A fitted model's guesses.

ML-r²SCAN gives Ir3Nb/Al2O3, with 7 interfacial O atoms per nm² (remark: a learned potential made the glass) an unrelaxed work of separation of 2.41 J/m^2.
ML-HSEsol gives PoS23Te12Y24 (Pmm2) a predicted band-gap energy of 1.49 eV.